Estimated by a model fitted to DFT

surrogate hybrid DFT (HSE06) run on InP, nickel–nickel defect pair (Ni_{i}–Ni_{i}) finished: binding energy E_b (neutral pair from neutral constituents, energy released on pairing) = 0.28 eV